Surrogate-model predictions

ML-predicted HSE06 hybrid DFT run on diamond cubic elemental silicon in Fd-3m, #227, Si–Na complex (Si(i)–Na(Si)) finished: pair binding energy (isolated defects minus complex) for Fermi energy at the conduction band edge = 2.46 eV